Surrogate-model predictions

compound  space group  system  functional  remark  result
monoclinic HfO2  P2_1/c  interstitial tellurium (Te_i) diffusion, neutral charge state  estimated r2SCAN  -  migration barrier 2 eV
4H-SiC  -  hydrogen-nitrogen pair (H_i–N_Si)  ML-estimated HSE06  shallow levels aren't counted  (0/-1) thermodynamic transition level above the valence band edge 2.93 eV